Task: estimate the ML-r²SCAN result for CaPd₂Ge (Pma2).
Answer: E 85 GPa

Q: What does ML-r²SCAN give for YbRu₄Ge₂P₁₀ (R-3m)?
A: The E is 237 GPa.